A fitted model's guesses for possibly hypothetical materials (not simulated directly)

Co$_{5}$Pd$_{4}$Ga$_{4}$ (#87) | ML-r²SCAN | spin polarization of the current 78 %
PdCo$_{2}$ (#164) | ML-r²SCAN | spin polarization of the current 35 %
Cs$_{3}$Cr$_{2}$InF$_{9}$ (#164) | ML-r²SCAN | spin polarization of the current 100 %
Cr$_{3}$Ni (#123) | ML-r²SCAN | spin polarization of the current 21 %
Fe$_{42}$Ge$_{3}$Mo$_{3}$P$_{9}$W (#225) | ML-r²SCAN | spin polarization of the current 40 %
La6Ta8CuBi2Ru10 (P-3m1) | ML-r²SCAN | spin polarization of the current 1 %
Y$_{2}$Co$_{5}$Ir$_{5}$ (#47) | ML-r²SCAN | spin polarization of the current 17 %
ScWCr$_{2}$ (#225) | ML-r²SCAN | spin polarization of the current -27 %
SmCr$_{4}$Al$_{8}$ (#146) | ML-r²SCAN (remark: 4f moments left out) | spin polarization of the current -1 %
Ca2Ni3Ga9 (C2/c) | ML-r²SCAN | spin polarization of the current 21 %
V$_{5}$ZrAl$_{4}$ (#123) | ML-r²SCAN | spin polarization of the current -1 %
Y2Cu4Sn3Ge (P-4m2) | ML-r²SCAN | spin polarization of the current 9 %
NiPt$_{2}$Te$_{2}$ (#15) | ML-r²SCAN+rVV10 | spin polarization of the current 20 %
Mo7Al (Fm-3m) | ML-r²SCAN | spin polarization of the current -9 %
CrMg$_{2}$Se$_{6}$ (#164) | ML-r²SCAN+rVV10 | spin polarization of the current -5 %
tetragonal Rh2PtNi3Tb (I4/mmm) | ML-r²SCAN (remark: 4f moments left out) | spin polarization of the current 19 %
Pd$_{4}$Rh$_{2}$Cu (#12) | ML-r²SCAN | spin polarization of the current 16 %
Hf$_{2}$NiC (#139) | ML-r²SCAN | spin polarization of the current 6 %
Ti$_{3}$CaNi (#11) | ML-r²SCAN | spin polarization of the current 2 %
GaFe$_{2}$Co$_{2}$NiPt$_{2}$N$_{2}$ (#123) | ML-r²SCAN | spin polarization of the current 15 %
Ru$_{6}$ZnAl$_{5}$ (#65) | ML-r²SCAN | spin polarization of the current 2 %
La$_{2}$TeAs$_{2}$Ir$_{3}$O$_{2}$ (#160) | ML-r²SCAN | spin polarization of the current 7 %
Y$_{2}$Hf$_{3}$Ta$_{9}$Ru$_{7}$ (#143) | ML-r²SCAN | spin polarization of the current -1 %
MgNiCuSn (F-43m) | ML-r²SCAN | spin polarization of the current 31 %
TiCo$_{3}$Rh$_{2}$Al$_{2}$ (#115) | ML-r²SCAN | spin polarization of the current 84 %
NiCu$_{2}$Au (#47) | ML-r²SCAN | spin polarization of the current 26 %
Y$_{3}$CuGa$_{12}$ (#123) | ML-r²SCAN | spin polarization of the current 0 %
Er$_{6}$Mn$_{3}$Ga$_{17}$Pt$_{4}$Rh$_{6}$ (#25) | ML-r²SCAN (remark: 4f moments left out) | spin polarization of the current 7 %
Fe$_{2}$RaCuC (#123) | ML-r²SCAN | spin polarization of the current 17 %
Ir$_{2}$Ga$_{21}$B$_{6}$ (#225) | ML-r²SCAN | spin polarization of the current 10 %
ZrNi$_{2}$Si (#123) | ML-r²SCAN | spin polarization of the current 9 %
Pd3Ni2RhO6 (C2/m) | ML-r²SCAN+U | spin polarization of the current 73 %